# Machine-learning estimates for possibly hypothetical materials

ML-HSE06 hybrid DFT run on GaB3Te6 in C2/c finished: predicted band gap = 0.94 eV
ML-r²SCAN with hybrid band edges run on a-P0.8La0.2O2.3 deposited on Ge (remark: a learned potential made the glass; this method failed a lab check) finished: electron barrier = 4.74 eV
ML-r²SCAN+rVV10 run on TiN(001) bonded to LiTaO3(11−20) (remark: this method failed a lab check) finished: work of separation = 1.67 J/m²
ML-r2SCAN meta-GGA run on TiSi/H-terminated diamond(110) stack finished: interface energy = 1.09 J/m²
ML-r²SCAN+rVV10 run on rhombohedral GeTe(11-20)/tetragonal InGaSb2(100) [zincblende (110)] (remark: this method failed a lab check) finished: work of separation = 0.72 J/m²
ML-r²SCAN+rVV10 run on CsSi3P2 in Cmc21 finished: mean lattice thermal conductivity with one isotope of each element at 300 K by the Boltzmann equation in r2SCAN = 4.1 W/(m K)
ML-r²SCAN+rVV10 run on ScSbO4 in Pbcn, (110) surface finished: ionization energy = 7.48 eV
ML-DFT (PBEsol) run on ZrZnAl in P-6m2 finished: predicted band gap = 0.00 eV
ML-r2SCAN meta-GGA run on Cr4Sn3Se9S3 in Cc finished: hole mass = 2.02 m_e
ML-r2SCAN meta-GGA run on amorphous Hf0.47Zr0.28Si0.15Al0.1O1.95 (remark: a learned potential made the glass) finished: static dielectric constant = 16.3
ML-r²SCAN+rVV10 run on amorphous Si68Sr32 oxynitride with 50% N (remark: a learned potential made the glass) finished: density = 3.44 g/cm³
ML-HSE06 hybrid DFT run on MgZn7In8Ge8N24 in C2/m, (20-3) facet, from the bulk band edges finished: ionization energy = 5.95 eV
ML-r2SCAN meta-GGA run on In3RhPd2 in Cmmm finished: shear modulus = 35.3 GPa
ML-r²SCAN+rVV10 run on K2LiGdH6 in Fm-3m finished: formation energy = -0.40 eV/atom
ML-HSE06 hybrid DFT run on Ba3Sb6Si4O26 in P-62m, B_Si center (remark: further charges may be stable) finished: transition level above valence band (0/-1) = 1.30 eV
ML-r2SCAN meta-GGA run on Ba4Mg18In2As15 in P4/m finished: shear modulus = 28.8 GPa
ML-r²SCAN+rVV10 run on amorphous silicon aluminum oxynitride (Si0.88Al0.12O1.363N0.385) (remark: a learned potential made the glass) finished: formation energy = -2.48 eV/atom
ML-r2SCAN meta-GGA run on RbNiBiF6 in Imma finished: mean electron effective mass = 1.75 m_e
ML-r2SCAN meta-GGA run on CuRe on amorphous HfO2 (remark: a learned potential made the glass) finished: unrelaxed work of separation = 1.57 J/m²
ML-r²SCAN+rVV10 run on KNaFe2Br8 in P-3 finished: mean electron effective mass = 26.8 m_e
ML-r²SCAN+rVV10 run on rhombohedral PtCoO2(0001)/hexagonal NbGe2(0001) (remark: this method failed a lab check) finished: work of separation = 5.85 J/m²
ML-r²SCAN with HSE06 band edges run on YAg on Si(110), with segregated C (remark: this method failed a lab check) finished: electron barrier = 0.37 eV
ML-r2SCAN meta-GGA run on Zn4W2AlBi in Pmmm finished: bulk modulus = 125 GPa
ML-r2SCAN meta-GGA run on Ag3In(CN)6 in P-31m finished: bulk modulus = 23.3 GPa